Machine-learning estimates, not calculations

Calculations on the P_C-Li_i complex in diamond with ML-estimated HSE06 (remark: shallow levels aren't counted) yield a +2/0 thermodynamic level (from VBM) of 2.85 eV.
With estimated HSE06, we obtain for Cr at an interstitial site next to the Be-on-Mg substitution in MgO (Fm-3m) (remark: shallow levels aren't counted) a position of the 0/-1 level above the VBM of 6.26 eV.
Calculations on Lu on Si's site next to Mo on Si's site in sinoite (Si2N2O) with ML-HSE06 (remark: shallow levels aren't counted) yield a +2/+1 thermodynamic level below the CBM of 6.43 eV.
Calculations on the nearest-neighbour configuration of Fe on the Ti sublattice and Si at a site normally held by Sr in tetragonal SrTiO3 with estimated HSE06 yield an energy gain upon Fe_Ti(-1) + Si_Sr(+1) → Fe_Ti–Si_Sr(0) of 0.2 eV.
Calculations on the +1 state of Cr_i in SiO2 (α-quartz) with ML-estimated HSE06 yield a migration enthalpy of 0.33 eV.
Calculations on the Mg_Ga-Cu_i complex in β-Ga2O3 with ML-estimated HSE06 (remark: shallow levels aren't counted) yield a +2/+1 charge-state transition energy above the VBM of 0.27 eV.
With estimated HSE06, we obtain for a nearest-neighbor pair of Zr at an Al site and As replacing an O atom in α-Al2O3 (R-3c) a neutral complex dissociation energy of 3.63 eV.
Calculations on C(P) diffusing via V(P) with charge -2 in InP (zinc-blende) with surrogate HSE06 yield a hopping barrier for long-range diffusion of 2.2 eV.
Calculations on the Zn interstitial in the 0 charge state in ZrSiO4 (zircon-type) with ML-predicted HSE06 yield a migration barrier of 0.38 eV.
Calculations on the 1NN complex of the Sc-on-La substitution with substitutional Cu on the La site in hexagonal La2O3 with ML-HSE06 yield a binding energy of the -4 complex of 0.17 eV.
Calculations on the C-on-Ga substitution and substitutional Ca on the Ga site side by side in wurtzite GaN (P63mc) with ML-estimated HSE06 yield a binding energy (positive if they attract) (between neutral defects) of 3.88 eV.
Calculations on interstitial P atoms carrying total charge +3 in ZnSe (zinc-blende) with surrogate r2SCAN yield a migration energy of 1.18 eV.
Calculations on the Sc_Hf-Ni_i complex in HfO2 (Pca21) with estimated HSE06 yield a binding energy (positive if they attract) (Fermi level at the conduction band's bottom) of 0.04 eV.
With ML-HSE06, we obtain for a beryllium atom occupying a molybdenum site paired with substitutional fluorine on the sulfur sublattice in 2H-MoS2 (P63/mmc) (remark: shallow levels aren't counted) a transition level above valence band (0/-1) of 0.19 eV.
Calculations on the C_Ge-Lu_Ge complex in diamond-cubic Ge (Fd-3m) with ML-estimated HSE06 yield a neutral complex dissociation energy of 0.86 eV.
With estimated r2SCAN, we obtain for the -1 state of P_int in In2O3 (Ia-3) (bixbyite) an energy barrier for diffusion (excluding formation) of 1.61 eV.
With ML-HSE06, we obtain for a single Fe interstitial adjacent to F occupying one O site in rutile (TiO2) (remark: shallow levels aren't counted) a distance of the +2/+1 level below the conduction band of 0.39 eV.
Calculations on interstitial Li beside F substituting for O in wurtzite ZnO with ML-estimated HSE06 yield a reaction energy gain for F_O(+1) + Li_i(+1) → F_O–Li_i(+2) of -0.54 eV.
With surrogate HSE06, we obtain for the F_i defect directly beside Br occupying one O site in InGaZnO4 (P2/m) (an ordered alloy) a binding energy (positive if they attract) (between neutral defects) of 2.91 eV.
With ML-estimated HSE06, we obtain for a complex of vanadium at an interstitial site and a Si dopant on a Ga site in zinc-blende GaAs (remark: shallow levels aren't counted) a (+/2+) level relative to the valence band maximum of 0.76 eV.
With ML-estimated HSE06, we obtain for interstitial Li next to interstitial Li in zinc-blende CdTe an energy lowering upon pairing, Li_i(+1) + Li_i(+1) → Li_i–Li_i(+2) of -0.29 eV.
With ML-predicted HSE06, we obtain for the La_Zn-V_Te complex in ZnTe (F-43m) a pair binding energy at total charge +1 of 0.72 eV.
Calculations on a chromium interstitial beside a missing oxygen atom in bixbyite Sc2O3 with ML-estimated HSE06 (remark: shallow levels aren't counted) yield a ε(0/-1) above the valence band maximum of 5.21 eV.
With ML-r2SCAN, we obtain for the interstitial In atom carrying total charge +3 in ZrO2 (P42/nmc) (tetragonal) a migration barrier of 2.1 eV.
With ML-predicted HSE06, we obtain for interstitial Zr atoms [+2] in SiGe (ordered zinc-blende) an energy barrier for diffusion (excluding formation) of 2 eV.
Calculations on I_As with a neighbouring V_As carrying total charge +3 in InGaAs2 (ordered zinc-blende) with ML-predicted HSE06 yield an energy barrier for diffusion (excluding formation) of 2.51 eV.
With surrogate r2SCAN, we obtain for O substituting P and migrating via a P vacancy in charge state 0 in zinc-blende GaP a hopping barrier for long-range diffusion of 2.7 eV.
Calculations on I(Ti) diffusing via V(Ti) in TiC (Fm-3m) (rock-salt) with ML-r2SCAN yield a long-range migration barrier of 4.95 eV.
Calculations on a complex of a single O interstitial and the P-on-N substitution at nearest-neighbour separation in β-Si3N4 with estimated HSE06 (remark: shallow levels aren't counted) yield a transition level above valence band (+1/0) of 1.13 eV.
With ML-HSE06, we obtain for a complex of Mg occupying one B site and substitutional F on the N site at nearest-neighbour separation in h-BN (P63/mmc) a pair binding energy at total charge 0 of 3.75 eV.
Calculations on interstitial Cl next to interstitial Cu in cubic Y2O3 (Ia-3) with ML-predicted HSE06 (remark: shallow levels aren't counted) yield an energy of the +1/0 transition below the conduction band bottom of 3.14 eV.
Calculations on the Sc_Hf-Be_i pair in HfSiO4 (I41/amd) with ML-HSE06 yield a binding energy (positive if they attract) (between neutral defects) of 4.37 eV.